Surrogate-model predictions

ML-estimated HSE06 gives Hf atom at an interstitial site [+4] in SnO (tetragonal) a migration barrier of 1.25 eV.
ML-HSE06 predicts that diffusing Zn interstitials in the +2 charge state in C (Fd-3m) (diamond-cubic) has a migration barrier of 1.38 eV.
ML-HSE06 predicts that Ga on N's site next to interstitial H in zinc-blende BN has a pair binding energy (Ga_N(-1) + H_i(+1) → Ga_N–H_i(0)) of 2.8 eV.
surrogate HSE06 gives Cd on the Ga site paired with a V_O vacancy in β-Ga2O3 a complex binding energy with E_F at the host's own trapped hole's level of 0.3 eV.
ML-estimated HSE06 gives mobile interstitial Cu [+2] in InP (F-43m) (zinc-blende) an activation energy for migration of 0.6 eV.
estimated HSE06 gives Ca on In's site next to S on O's site in cubic In2O3 a fixed-charge binding energy for Ca_In(-1) + S_O(+4) → Ca_In–S_O(+3) of 2.25 eV.
estimated HSE06 predicts that interstitial Be next to interstitial Be in wurtzite GaN has a binding energy evaluated at the conduction band's bottom of -0.05 eV.
ML-predicted HSE06 predicts that Ag on Ge's site next to S on O's site in rutile GeO2 (P42/mnm) (remark: shallow levels aren't counted) has a transition level above valence band (+2/+1) of 1.33 eV.